Predictions of a model fitted to DFT for materials that may not exist (not calculations):

ML-r2SCAN meta-GGA run on LiBa4Tm3Se8 (R-3m) finished: resistivity ρ at 300 K = 37.4 uOhm cm